Learned estimates of DFT results for possibly hypothetical materials:

LaIrPdGe2 (space group R-3) by ML-r2SCAN meta-GGA -> ρ_0 × λ 20 ×10⁻¹⁶ Ω m²
LaMgAgAl (space group F-43m) by ML-r2SCAN meta-GGA -> ρ_0 × λ 17 ×10⁻¹⁶ Ω m²
LaRu4Be4 (space group No. 142) by ML-r2SCAN meta-GGA -> ρ_0 × λ 15 ×10⁻¹⁶ Ω m²
BaPdAuSn2 (space group No. 129) by ML-r2SCAN meta-GGA -> ρ_0 × λ 16 ×10⁻¹⁶ Ω m²
ordered Hf1.5Ti0.5Ir (space group No. 99) by ML-r2SCAN meta-GGA -> ρ_0 × λ 15 ×10⁻¹⁶ Ω m²
FeCoSn2 (space group No. 10) by ML-r2SCAN meta-GGA -> ρ_0 × λ 20 ×10⁻¹⁶ Ω m²
Ba2Zn3InGa4 (space group No. 115) by ML-r2SCAN meta-GGA -> ρ_0 × λ 16 ×10⁻¹⁶ Ω m²
Y4SbPSe2 (space group No. 10) by ML-r²SCAN+rVV10 -> ρ_0 × λ 21 ×10⁻¹⁶ Ω m²
Nb2VIrN (space group No. 123) by ML-r2SCAN meta-GGA -> ρ_0 × λ 12 ×10⁻¹⁶ Ω m²
Ca3CrGa3Ge2 (space group No. 58) by ML-r2SCAN meta-GGA -> ρ_0 × λ 37 ×10⁻¹⁶ Ω m²
PdPtCuAl (space group No. 216) by ML-r2SCAN meta-GGA -> ρ_0 × λ 9 ×10⁻¹⁶ Ω m²
BaZnGe (space group Pnma) by ML-r2SCAN meta-GGA -> ρ_0 × λ 96 ×10⁻¹⁶ Ω m²
MnV3Ga2 (space group C2/m) by ML-r2SCAN meta-GGA -> ρ_0 × λ 28 ×10⁻¹⁶ Ω m²
CeCuCd (space group No. 189) by ML-r2SCAN meta-GGA -> ρ_0 × λ 17 ×10⁻¹⁶ Ω m²
Y2CoNiN (space group No. 123) by ML-r2SCAN meta-GGA -> ρ_0 × λ 26 ×10⁻¹⁶ Ω m²
SmRu2Si2 (space group No. 139) by ML-r2SCAN meta-GGA -> ρ_0 × λ 14 ×10⁻¹⁶ Ω m²